Estimated by a model fitted to DFT

Formula  Symmetry  Case  Theory  Remark  Result
α-Al2O3  R-3c  interstitial O next to interstitial vanadium (V, which isn't a vacancy)  surrogate HSE  -  binding energy of the complex (positive means attraction) for (O_i–vanadium_i)^{2-} formed from O_i^{2-} + vanadium_i^{0} 0.8 eV
TiO2  P42/mnm  interstitial ruthenium (Ru_i) diffusion, rutile, singly positive  ML-predicted HSE  -  migration barrier 1.28 eV
GaN  -  hafnium dopant on a gallium site paired with gallium on the nitrogen site (Hf_Ga–Ga_N)  ML-predicted HSE  shallow levels aren't counted  charge-state transition level (0/+) referenced to the VBM 1.93 eV
Ge  -  substitutional zinc paired with substitutional boron (Zn_Ge–B_Ge)  ML-HSE  -  binding energy of the complex (positive means attraction) for EF at the CBM -0.6 eV
monoclinic ZrO2  P21/c  oxygen vacancy paired with a beryllium dopant on a zirconium site (V_O–Be_Zr)  surrogate HSE  -  binding energy of the complex (positive means attraction) for (Be_Zr–V_O)^{2+} formed from Be_Zr^{0} + V_O^{2+} 1.55 eV
α-quartz GeO2  -  hafnium dopant on a germanium site paired with a copper dopant on a germanium site (Hf_Ge–Cu_Ge)  ML-HSE  shallow levels aren't counted  charge-state transition level (2-/-) referenced to the VBM 3.51 eV
monoclinic HfO2  -  oxygen interstitial paired with a lithium dopant on a hafnium site (O_i–Li_Hf)  estimated HSE  -  binding energy of the complex (positive means attraction) for EF at the CBM -0.7 eV
SiC  P63mc  interstitial arsenic (As_i) diffusion, 4H, triply positive  ML-r²SCAN  -  migration barrier 2.64 eV
BAs  F-43m  interstitial calcium (Ca_i) diffusion, zinc-blende, doubly positive  estimated r²SCAN  -  migration barrier 1.93 eV
CdTe  -  diffusion of the C_Te-V_Te complex, doubly negative  ML-predicted HSE  -  migration barrier 1.92 eV
Si  -  chlorine at an interstitial site paired with substitutional silver (Cl_i–Ag_Si)  ML-predicted HSE  shallow levels aren't counted  charge-state transition level (-/0) referenced to the VBM 0.9 eV
beta-Si3N4  P63/m  zirconium dopant on a silicon site paired with a carbon dopant on a nitrogen site (Zr_Si–C_N)  ML-HSE  -  binding energy of the complex (positive means attraction) for neutral defects -0.44 eV
rutile SnO2  P42/mnm  F on O's site next to P on Sn's site  ML-HSE  -  binding energy of the complex (positive means attraction) for neutral defects 0.09 eV
A-La2O3  -  lutetium dopant on a lanthanum site paired with an aluminum dopant on a lanthanum site (Lu_La–Al_La)  ML-estimated HSE  -  binding energy of the complex (positive means attraction) for (Al_La–Lu_La)^{+} formed from Al_La^{+} + Lu_La^{0} 0.07 eV
α-quartz SiO2  P3221  copper at an interstitial site paired with a nitrogen dopant on an oxygen site (Cu_i–N_O)  ML-HSE  -  binding energy of the complex (positive means attraction) for (N_O–Cu_i)^{2+} formed from N_O^{0} + Cu_i^{2+} 0.68 eV
zinc-blende GaP  F-43m  interstitial Cl next to interstitial F  ML-predicted HSE  shallow levels aren't counted  charge-state transition level (0/2+) referenced to the VBM 0.06 eV
AlAs  -  interstitial zirconium (Zr_i) diffusion, doubly positive  surrogate r²SCAN  -  migration barrier 1.8 eV
LaAlO3  R-3c  interstitial chromium (Cr_i) diffusion, rhombohedral, triply positive  estimated r²SCAN  -  migration barrier 2.14 eV
zinc-blende InP  F-43m  O on P's site next to a vacancy of In  ML-HSE  -  binding energy of the complex (positive means attraction) for EF at the VBM 0.92 eV
ZnTe  F-43m  Pt migration by the interstitial mechanism, zinc-blende, charge +2  ML-r²SCAN  -  migration barrier 0.74 eV
cubic diamond (C)  -  fluorine at an interstitial site paired with substitutional boron (F_i–B_C)  ML-HSE  -  binding energy of the complex (positive means attraction) for EF at midgap -1.4 eV
β-Ga2O3  C2/m  Ni on Ga's site next to Ti on Ga's site  surrogate HSE  -  binding energy of the complex (positive means attraction) for neutral defects 2.48 eV
ordered Hf0.5Zr0.5O2  Pc  lutetium dopant on a zirconium site paired with an indium dopant on a hafnium site (Lu_Zr–In_Hf), long-range-ordered alloy  surrogate HSE  shallow levels aren't counted  charge-state transition level (0/+) referenced to the VBM 0.49 eV
molybdenite (MoS2)  P63/mmc  niobium dopant on a molybdenum site paired with a potassium dopant on a molybdenum site (Nb_Mo–K_Mo)  ML-predicted HSE  shallow levels aren't counted  charge-state transition level (2-/-) referenced to the VBM 0.72 eV